These calculated values have been blurred a little, so none is exact.

Approximate HSE06 three-dimensional migration energy for Zr migration by the interstitial mechanism in BAs (F-43m, zinc-blende, charge 0): about 2.30 eV.
For the migration barrier height along [1 0 0] for F hopping between interstitial positions in zircon-type HfO4Si (charge state +1), the approximate r2SCAN value is 2.25 eV.
Estimated three-dimensional migration energy for migration of the N_O–v_O pair in rock-salt MgO (charge state +1) (approximate HSE06): about 2.65 eV.
For Sn migration by the interstitial mechanism in Y2O3 (Ia-3, bixbyite, charge +4), the approximate r2SCAN three-dimensional migration energy is about 1.61 eV.
The approximate HSE06 prediction for the 2D migration barrier in the (0 0 1) plane of Ti hopping between interstitial positions in bulk 2H-S2W (charge state +2, unpaired electrons: 2) (remark: r2SCAN's barrier changed by -0.15 eV from the smaller supercell to the larger, so it may not be converged in the cell's size) is 1.18 eV.
The entry for C hopping between interstitial positions in bulk 2H-S2W (charge state 0) records the approximate r2SCAN 2D migration barrier in the (0 0 1) plane as about 2.50 eV.
The migration barrier height along [0 1 0] obtained with approximate r2SCAN for Mn hopping between interstitial positions in β-Ga2O3 (charge state +2, unpaired electrons: 5) is about 1.00 eV.
Estimated three-dimensional migration energy for Ti hopping between interstitial positions in garnet Al5O12Y3 (charge state +4) (remark: In r2SCAN a form with the displaced host atom further from the guest, or the host further rearranged, lies up to 0.2 eV below the lowest compact form) (approximate HSE06): about 1.4 eV.
With exchange and correlation described by approximate r2SCAN, the three-dimensional migration energy for Zn hopping between interstitial positions in zinc-blende CdTe (charge state +2) is about 0.46 eV.
Entry for Pd hopping between interstitial positions in orthorhombic N2OSi2 (charge state 0): approximate HSE06 migration barrier height along [0 0 1] = 0.28 eV.
For Zn hopping between interstitial positions in garnet Al5O12Y3 (charge state +2), we find the approximate r2SCAN three-dimensional migration energy to be 0.34 eV.
With the approximate HSE06 functional, the three-dimensional migration energy for migration of the Be_B–v_B pair in zinc-blende AsB (charge state -4) (remark: The guest and the vacancy have formal charges of one sign, so they may repel, and be kept together only by the definition; In r2SCAN a form with the empty site further from the guest, or the host further rearranged, lies up to 0.3 eV below the lowest compact form; The r2SCAN search in 216 sites also met a path whose top is at only about 3.1 eV) works out to about 3.88 eV.
The approximate r2SCAN number for the three-dimensional migration energy of H hopping between interstitial positions in bixbyite O3Sc2 (charge state +1) is about 0.95 eV.
Modelling migration of the Sn_Ta–v_Ta pair in WC-type NTa with approximate r2SCAN, one finds that the energy barrier for migration in at least the [0 0 1] direction is 4.22 eV.
For B migration by the vacancy mechanism in SiC (P63mc, 4H, on C's site, paired with a vacancy of C, charge +1), we find the approximate r2SCAN 2D migration barrier in the (0 0 1) plane to be 5.20 eV.
When Ga hopping between interstitial positions in β-N4Si3 (charge state +1) is treated with approximate r2SCAN, the migration barrier height along [0 0 1] is 0.1 eV.
Applied to Zr migration by the interstitial mechanism in BN (F-43m, zinc-blende, charge +4) (remark: In r2SCAN a form with the displaced host atom further from the guest, or the host further rearranged, lies up to 0.6 eV below the lowest compact form), approximate HSE06 gives the three-dimensional migration energy as 4.20 eV.
Here the migration barrier height along [0 0 1] for Fe hopping between interstitial positions in polar orthorhombic HfO2 (charge state 0, unpaired electrons: 2) is given by approximate HSE06 as about 1.70 eV.
